# Properties predicted by machine learning for real and hypothetical materials (not first-principles results)

ML-DD-r²SCANH with spin-orbit coupling predicts that the magnesium zinc sulfide MgZn2S3 [Fdd2] has a predicted band gap of 4.45 eV.

ML-r²SCAN gives the lanthanum cobalt boride LaCo2B2 [I4/mmm] a ρ(300 K) of 19.5 micro-ohm cm.

ML-r²SCAN gives the (116) surface of DyRhSi3Ge [I4mm] a surface energy of 1.15 J/m^2.

ML-r²SCAN predicts that Ba2Sr3Hf2Zn6Ag8 [P4/mmm] has a plasma frequency ωp of 3.46 eV.

ML-r²SCAN predicts that Mo3O2S4 [Cm] has a predicted band gap of 1.12 eV.

ML-r²SCAN+rVV10 gives a (11-23) slab of InGe6Te8 [R-3] a surface energy of 0.27 J/m^2.

ML-r²SCAN+rVV10 gives amorphous Ag17Sb26Pb7Te50 (remark: a learned potential made the glass) a tensile modulus of 26.8 GPa.

ML-r²SCAN gives the zinc platinum oxide ZnPt3O6 [Cmmm] an ε_inf of 10.8.

an ML model of a dielectric-dependent hybrid + SOC gives the PbHfO3–BiSc0.75Al0.25O3 heterointerface, strained to BiInO3 (001) (remark: this method failed a lab check) a conduction band step from PbHfO3 to BiAl0.25Sc0.75O3 of -0.32 eV.

ML-DD-RSH-CAM gives the magnesium zinc cadmium telluride Mg3Zn2Cd5Te10 [Cm] a predicted band gap of 2.38 eV.

ML-r²SCAN+rVV10 gives NaCl (100) grown on cubic CuI (110) (remark: this method failed a lab check) a work of separation (WoS) of 0.12 J/m^2.

ML-r²SCAN gives ZrCs4GeO6 [P-1] (remark: without LO-TO splitting) a highest Γ-point phonon frequency of 779 cm-1.

ML-r²SCAN+rVV10 predicts that amorphous Ge89Hf11 oxide (remark: a learned potential made the glass) has a mass per unit volume of 4.17 g/cm^3.

ML-r²SCAN gives Ta2Sb2SeO10 [Cc] an effective mass of electrons of 1.55 mₑ.

ML-r²SCAN gives the calcium indium chloride Ca2InCl5 [P21/c] a r2SCAN-calculated ε_inf of 3.42.

ML-r²SCAN gives a neutral missing Cu atom (v_Cu) in copper nickel oxide Cu2NiO3 [Pmmn] (copper chemical potential at its upper limit) a formation enthalpy of 1.68 eV.

ML-r²SCAN+rVV10 gives the W2C (101)–Rh (111) interface (remark: this method failed a lab check) an interfacial cleavage energy of 4.65 J/m^2.

ML-HSE06 on a learned potential's paths predicts that Ba vacancy migration in barium lead zirconium oxide Ba4PbZr3O12 [Im-3m] (ion charge: -1, path: the easiest) has a migration barrier of 3.75 eV.

ML-r²SCAN+rVV10 with HSE06 band edges gives a PbS (100)/NdTe2 (100) [P21/c] stack (remark: 4f levels left out) a valence band step from NdTe2 to PbS of -0.20 eV.

ML-r²SCAN with HSE06 band edges predicts that the Ta2Si/diamond (110) metal-semiconductor junction (remark: this method failed a lab check) has a Schottky barrier to the conduction band of 4.35 eV.

ML-r²SCAN gives the scandium iron phosphide ScFe4P12 [Im-3] a predicted band gap of 0.00 eV.

ML-r²SCAN+rVV10 with HSE06 band edges predicts that SnF4 (001) contacted by Ti (10-10) (remark: this method failed a lab check) has a Schottky barrier to the conduction band of 0.02 eV.

ML-r²SCAN gives a (110) slab of titanium zirconium carbide TiZrC2 [P4/mmm] an E_ads of CO (r2SCAN) of -1.50 eV.

ML-r²SCAN+rVV10 predicts that amorphous Zr74Nb26 oxide (remark: a learned potential made the glass) has a tensile modulus of 124 GPa.

an ML model of a learned potential gives amorphous Si26.8La10.4O49.6N13.2 a density (d) of 3.76 g/cm^3.

ML-r²SCAN gives Ca3CdO8 [R-3] (evaluated at temperature T = 300 K) a kL (no isotope scattering) of 6.8 W/m·K.

ML-r²SCAN predicts that BaHoPd10 intermetallic [Pmmm] has a formation energy of -0.45 eV atom⁻¹.

ML-r²SCAN+rVV10 predicts that the Sn-terminated CaSnO3 (010)–Pb (001) interface (remark: this method failed a lab check) has an interfacial cleavage energy of 0.81 J/m^2.

ML-r²SCAN predicts that a (01-12) slab of yttrium magnesium oxide YMgO3 [R-3c] has a surface energy of 1.06 J/m^2.

ML-r²SCAN with HSE06 band edges gives a missing Al atom (v_Al) in Al6Sn5 intermetallic [R-3c] (remark: further charges may be stable) an acceptor ionization energy (0/-) of 0.10 eV.

ML-r²SCAN predicts that TiSb2 on In2AsP(001) has a specific interfacial energy of 0.73 J/m^2.

ML-r²SCAN with HSE06 band edges gives YNi3 on β-Ga2O3(100) (remark: this method failed a lab check) a Schottky barrier to the conduction band of 0.07 eV.